Learned estimates of DFT results

Q: What does ML-r2SCAN+rVV10 give for Ta(110) on a TaC(001) substrate (remark: this method failed a lab check)?
A: The work of separation is 3.8 J/m².